# Neural-network predictions for materials that may not exist

Ca(BF4)2 (I-4m2) was studied in ML-r²SCAN, where its mean electron effective mass equals 0.71 electron masses.
Within ML-r²SCAN, amorphous Ga37Se34Te29 (remark: a learned potential made the glass) is found to have a static dielectric constant of 14.3.
AgCd(310) surface (Pm-3m, No. 221) was studied in ML-RPBE, where its adsorption energy of OH by RPBE equals 0.26 eV.
AgNi2Sc2 (P4/mbm, No. 127) was studied in ML-r²SCAN, where its formation energy equals -0.36 eV per atom.